Estimated by a model fitted to DFT

## film of cubic HfB12(110) on C15 YNi2(110)
estimated r2SCAN+rVV10 results
work of separation (WoS): 4.96 J/m^2

## Pm-3n Mo3Ge(100) on Pbcn W2C(111)
estimated r2SCAN+rVV10 results
work of separation (WoS): 4.97 J/m^2

## Pm-3m Ti3InN(100) on Fd-3m ZnCr2O4(100)
estimated r2SCAN+rVV10 results
remark: this method failed a lab check: work of separation
work of separation (WoS): 4.21 J/m^2

## film of cubic HfC(100) on B2 YAg(110)
estimated r2SCAN+rVV10 results
work of separation (WoS): 2.03 J/m^2

## film of orthorhombic YSi(010) on rhombohedral InF3(10-14)
estimated r2SCAN+rVV10 results
remark: this method failed a lab check: work of separation
work of separation (WoS): 3.18 J/m^2

## film of cubic CoSi2(111) on CsCl-type LiTl(111)
estimated r2SCAN+rVV10 results
work of separation (WoS): 1.67 J/m^2

## film of hexagonal SrAg5(0001) on tetragonal AlGaAs2(100) [zincblende (110)]
estimated r2SCAN+rVV10 results
remark: this method failed a lab check: work of separation
work of separation (WoS): 1.33 J/m^2

## film of monoclinic AlNbO4(110) on tetragonal CsAuCl3(112)
estimated r2SCAN+rVV10 results
work of separation (WoS): 0.47 J/m^2

## film of orthorhombic Ta3S2(010) on hexagonal Hf5Ge3(10-10)
estimated r2SCAN+rVV10 results
work of separation (WoS): 2.1 J/m^2

## film of fcc Al(111) on rhombohedral TlBiS2(10-14)
estimated r2SCAN+rVV10 results
remark: this method failed a lab check: work of separation
work of separation (WoS): 0.91 J/m^2

## film of cubic NaF(100) on cubic LuNiSb(100)
estimated r2SCAN+rVV10 results
work of separation (WoS): 0.54 J/m^2

## film of tetragonal BaTiO3(100) on rock-salt NaI(100)
estimated r2SCAN+rVV10 results
work of separation (WoS): 0.43 J/m^2

## Fm-3m ScN(100) on P43212 Y2Ge2O7(001)
estimated r2SCAN+rVV10 results
work of separation (WoS): 1.22 J/m^2

## film of tetragonal Cr5B3(101) on tetragonal CrO2(110)
estimated r2SCAN+rVV10 results
work of separation (WoS): 3.1 J/m^2

## film of fcc Cu(110) on orthorhombic AlInN2(100) [wurtzite (11-20)]
estimated r2SCAN+rVV10 results
remark: this method failed a lab check: work of separation
work of separation (WoS): 2.11 J/m^2

## film of cubic LaZn(100) on L10 MnPt(001)
estimated r2SCAN+rVV10 results
work of separation (WoS): 3.26 J/m^2

## film of tetragonal TiAl(110) on cubic Rb2TeCl6(110)
estimated r2SCAN+rVV10 results
remark: this method failed a lab check: work of separation
work of separation (WoS): 1.47 J/m^2

## film of delafossite PtCoO2(0001) on hexagonal ZrNi3(10-10)
estimated r2SCAN+rVV10 results
work of separation (WoS): 5.8 J/m^2

## film of tetragonal Nb5Te4(100) on trigonal La2O2S(0001)
estimated r2SCAN+rVV10 results
remark: this method failed a lab check: work of separation
work of separation (WoS): 0.24 J/m^2

## film of fcc Al(111) on orthorhombic AlInN2(110) [wurtzite (10-10)]
estimated r2SCAN+rVV10 results
remark: this method failed a lab check: work of separation
work of separation (WoS): 1.94 J/m^2

## I41md NbP(001) on I4/mcm Ba3TiS5(001)
estimated r2SCAN+rVV10 results
remark: this method failed a lab check: work of separation
work of separation (WoS): 1.25 J/m^2

## film of tetragonal Ni3P(100) on tetragonal SrS2(001)
estimated r2SCAN+rVV10 results
remark: this method failed a lab check: work of separation
work of separation (WoS): 2.48 J/m^2

## Al(111) bonded to WSi2(001)
estimated r2SCAN+rVV10 results
remark: this method has passed no lab check, and failed one on pairs that react
interfacial cleavage energy: 2.51 J/m^2

## film of trigonal Co2AlSi2(0001) on body-centered tetragonal In(001)
estimated r2SCAN+rVV10 results
work of separation (WoS): 1.7 J/m^2